# Surrogate-model predictions for possibly hypothetical materials (not first-principles results)

InBPN (space group P6₃mc), at 300 kelvin by ML-DFT (r2SCAN) => cutoff frequency for 50% of the phonon heat transport 78.5 1/cm
Sc₂UO₆ (space group P-31m) by ML-DFT (r2SCAN) => hole DOS effective mass 3.27 m₀
La₃Pd₄Ca₂ (space group C2/m) by ML-DFT (r2SCAN) => C12 40 GPa
Rh₂InSi (space group Pmmn) by ML-DFT (r2SCAN) => smallest principal Drude plasma energy ħω_p 3.77 eV